Crystal	Method	Remark	Work per unit area to separate the interface into two free surfaces [J/m^2]
KH(100)/LiNbO$_2$(0001) junction	ML-r²SCAN+rVV10	this method failed a lab check	0.96
Pmc21 AlGaN2(110) [wurtzite (10-10)] on Ia-3 Ho2O3(110)	ML-r²SCAN+rVV10	this method failed a lab check	2.25
Fd-3m Si(110) on Pnma BaBr2(100), fit 2	ML-r²SCAN+rVV10	this method failed a lab check	0.61
NbB(001)/SrF$_2$(111) junction	ML-r²SCAN+rVV10	this method failed a lab check	0.89
Cu$_2$HgSiTe$_4$(001)/Si(110) junction, fit 3	ML-r²SCAN+rVV10	this method failed a lab check	1.06
Zn(0001)/CrN(100) junction	ML-r²SCAN+rVV10	this method failed a lab check	1.21
P4/nmm NdSF(001) on Pm-3m BaSnO3(110), fit 2	ML-r²SCAN+rVV10	this method failed a lab check	1.22
Ta$_2$Si(112)/NdS$_2$(011) junction	ML-r²SCAN+rVV10	this method failed a lab check	2.27
Ni$_2$In$_3$(0001)/ferroelectric orthorhombic HfO$_2$(100) junction	ML-r²SCAN+rVV10	this method failed a lab check	0.80
P-3m1 MgBr2(0001) on I4/mcm SrS2(001)	ML-r²SCAN+rVV10	this method failed a lab check	0.16
Ac(100)/InGaP$_2$(112) [zincblende (110)] junction	ML-r²SCAN+rVV10	this method failed a lab check	1.95
P4/mmm MnAl(101) on Fm-3m BaS(100), fit 2	ML-r²SCAN+rVV10	this method failed a lab check	0.74
HoTe(100)/Ba$_2$ZrO$_4$(001) junction	ML-r²SCAN+rVV10	this method failed a lab check	0.77
RuGa$_2$(010)/CaMg$_2$Sb$_2$(0001) junction	ML-r²SCAN+rVV10	this method failed a lab check	1.49
Cs$_2$S$_3$(010)/SrRuO$_3$(010) junction	ML-r²SCAN+rVV10	this method failed a lab check	1.17
ZnV$_2$O$_6$(201)/KAgO(110) junction	ML-r²SCAN+rVV10	this method failed a lab check	0.50